Surrogate-model predictions

crystal  method  remark  W$_{sep}$ [J/m^2]
Im-3m Mo(111) on Pmmn Cu3Al(100)  estimated r2SCAN+rVV10  -  3.56
Cu(111) on W5Si3(101) (W5Si3 structure)  estimated r2SCAN+rVV10  this method has passed no lab check, and failed one on pairs that react  3.56
SrSe(100) [Fm$\bar{3}$m] covered by Bi$_4$Se$_3$(0001) [R$\bar{3}$m]  estimated r2SCAN+rVV10  this method failed a lab check: work of separation  0.35
CuInO$_2$(01$\bar{1}$2) [R$\bar{3}$m] covered by BAs(111)A [F$\bar{4}$3m]  estimated r2SCAN+rVV10  -  2.24
P63/mmc Ti2AlN(0001) on P63/mmc VP(10-10)  estimated r2SCAN+rVV10  -  3.84
Fd-3m Si(110) on Ibam SiS2(100)  estimated r2SCAN+rVV10  -  0.24
Pd$_4$Se(001) [P$\bar{4}$2$_1$c] covered by Ru(10$\bar{1}$0) [P6$_3$/mmc]  estimated r2SCAN+rVV10  -  4.12
Ge$_2$As$_2$Te$_5$(0001) [P$\bar{3}$m1] covered by LaOF(101) [P4/nmm]  estimated r2SCAN+rVV10  -  0.37
TiAl(101) on Mo2N(100) (anti-anatase structure)  estimated r2SCAN+rVV10  this method has passed no lab check, and failed one on pairs that react  3.75
P-62m TaN(11-20) on P4/mmm FePt(101)  estimated r2SCAN+rVV10  -  1.82
Fm-3m TiN(100) on Pm-3m HoTl(100)  estimated r2SCAN+rVV10  -  2.06
ScAlN$_2$(010) [Pmc2$_1$] [wurtzite (10-10)] covered by CoGe$_2$(110) [Cmce]  estimated r2SCAN+rVV10  this method failed a lab check: work of separation  2.04
C(0001) [P6$_3$/mmc] covered by IrO$_2$(101) [P4$_2$/mnm]  estimated r2SCAN+rVV10  -  0.4
NiAl(110)/SnO(001)  estimated r2SCAN+rVV10  this method failed a lab check: a work of adhesion's change between two substrates  0.94
BaTiO$_3$(11$\bar{2}$0) [R3m] covered by La$_2$O$_3$(110) [Ia$\bar{3}$]  estimated r2SCAN+rVV10  -  1.72
RbHoSe$_2$(10$\bar{1}$4) [R$\bar{3}$m] covered by KLaTe$_2$(01$\bar{1}$2) [R$\bar{3}$m]  estimated r2SCAN+rVV10  -  0.39
P63/mmc Hf(0001) on I4/mmm Sr2TiO4(001)  estimated r2SCAN+rVV10  this method failed a lab check: work of separation  1.58
CsPbBr$_3$(010) [Pnma] covered by Rh(100) [Fm$\bar{3}$m]  estimated r2SCAN+rVV10  this method failed a lab check: work of separation  1.28
Pd(111) [Fm$\bar{3}$m] covered by Co$_2$MnAl(111) [Fm$\bar{3}$m]  estimated r2SCAN+rVV10  -  4.65
Tl(0001) on Ti-ended Ti3SiC2(0001) (312 MAX structure)  estimated r2SCAN+rVV10  this method has passed no lab check, and failed one on pairs that react  2.36
B$_6$P(0001) [R$\bar{3}$m] covered by PaIr$_3$(111) [Pm$\bar{3}$m]  estimated r2SCAN+rVV10  this method failed a lab check: work of separation  4.27
YCo$_5$(11$\bar{2}$1) [P6/mmm] covered by BaPd(111) [Cmcm]  estimated r2SCAN+rVV10  -  2.29
Ni$_3$Ge(111) [Pm$\bar{3}$m] covered by Au(100) [Fm$\bar{3}$m]  estimated r2SCAN+rVV10  -  2.97
BeF$_2$(10$\bar{1}$0) [P3$_1$21] covered by Au(110) [Fm$\bar{3}$m]  estimated r2SCAN+rVV10  this method failed a lab check: work of separation  0.44
YGa$_2$(11$\bar{2}$0) [P6/mmm] covered by Co$_2$MnSn(111) [Fm$\bar{3}$m]  estimated r2SCAN+rVV10  -  3.76
Pt(100) [Fm$\bar{3}$m] covered by NiSb$_2$(010) [Pnnm]  estimated r2SCAN+rVV10  -  2.93
TaSi$_2$(10$\bar{1}$0) [P6$_4$22] covered by Li(100) [Im$\bar{3}$m]  estimated r2SCAN+rVV10  -  2.07
K$_2$HgO$_2$(001) [I4/mmm] covered by HfRu(111) [Pm$\bar{3}$m]  estimated r2SCAN+rVV10  this method failed a lab check: work of separation  2.38
Ag$_5$SbS$_4$(010) [Cmc2$_1$] covered by AlAs(110) [F$\bar{4}$3m]  estimated r2SCAN+rVV10  -  0.88
FeCo(110) [Pm$\bar{3}$m] covered by TbZn(110) [Pm$\bar{3}$m]  estimated r2SCAN+rVV10  -  3.43
Ag(110) [Fm$\bar{3}$m] covered by Cu$_3$Al(001) [Pmmn]  estimated r2SCAN+rVV10  -  2.64
CuZn(110)/baddeleyite-structured ZrO$_2$($\bar{1}$11)  estimated r2SCAN+rVV10  this method failed a lab check: a work of adhesion's change between two substrates  0.84